# Approximate values from a learned model for possibly hypothetical materials

a-SiO2/a-HfO2 interface with La–Pm oxide interlayer (cation ratio 50:50) / ML-r2SCAN (remark: a learned potential made the glass; this method failed a lab check; the HfO2 is largely crystalline) / ΔVT -0.608 V
tetragonal Ir1 Sb3 Ti2(001) surface (space group P-4m2, no. 115) / ML-PBEsol / work function φ 4.66 eV
1L-PbI2 in contact with Re(0001) / ML-r2SCAN+rVV10 with HSE06 band edges (remark: this method failed a lab check) / n-type Schottky barrier -0.09 eV
amorphous As64La36 oxide / ML-r2SCAN (remark: a learned potential made the glass) / estimated bandgap energy with band tails included 3.68 eV
orthorhombic Cd1 Ga1 In1 Te4 (space group Cmcm, no. 63) / ML-r2SCAN / effective hole mass 0.52 mₑ
orthorhombic Au1 Cl1 O3 (space group Amm2, no. 38) / ML-r2SCAN+rVV10 / average electron effective mass 1.11 mₑ
rhombohedral bismuth telluride (Bi2Te3) (space group R-3m, no. 166), Te hopping between interstitial positions, path: the easiest / ML-r2SCAN+rVV10 on a learned potential's paths / migration energy barrier 0.59 eV
orthorhombic Ba1 N2 O2 Si2 (space group Pbcn, no. 60), Ba vacancy migration, ion charge: 2, path: the easiest / ML-HSE06 on a learned potential's paths / migration energy barrier 0.77 eV